compound & symmetry & functional & remark & result \\
\hline
(110) D03 Fe$_3$Cr surface & - & ML-BEEF-vdW, on RPBE's structures & - & adsorption energy of O by BEEF-vdW -1.4 eV \\
cubic BaF$_2$(110) grown on cubic KBr(110) & - & ML-r2SCAN+rVV10 with HSE06 band edges & - & valence offset (film less substrate) -2.7 eV \\
(41$\bar{5}$0) Mg$_6$Ge$_7$SnTe$_7$Se$_7$ surface & R3 & ML-DFT-r2SCAN & - & surface energy 0.3 J/m2 \\
melt-quenched amorphous B$_{0.37}$Si$_{0.32}$Al$_{0.23}$Y$_{0.08}$O$_{1.66}$ & - & ML-r2SCAN+rVV10 & a learned potential made the glass & Young's modulus 62 GPa \\
tetragonal Cu$_2$HgSiTe$_4$(110) grown on trigonal MgI$_2$(0001) & - & ML-r2SCAN+rVV10 with HSE06 band edges & - & valence offset (film less substrate) 1.9 eV \\
melt-quenched amorphous hafnium aluminum oxynitride (Al/(Hf+Al) = 0.35, N/(N+O) = 0.22) & - & ML-r2SCAN with HSE06's shift & a learned potential made the glass; this method failed a lab check & predicted Tauc gap 4.1 eV \\
(101) kesterite-type copper zinc tin sulfide surface & - & ML-r2SCAN+rVV10 & - & surface energy 0.7 J/m2 \\
interface of In$_{0.3125}$Ga$_{0.6875}$As$_{0.0625}$P$_{0.9375}$ with GaAs on GaAs(001) & - & ML-HSE06+SOC & this method failed a lab check & hole barrier from the first layer into the second -0.4 eV \\